Compound & Method & Remark & Result \\
\hline
film of tetragonal Ti$_{5}$Te$_{4}$(110) on hexagonal MoTe$_{2}$(0001) & ML-r2SCAN+rVV10 & - & minimum interfacial distance 3.25 Å \\
amorphous Mg68Ta32 oxide & ML-r2SCAN+rVV10 & a learned potential made the glass & mean number of nearest neighbours around a cation 5.28 \\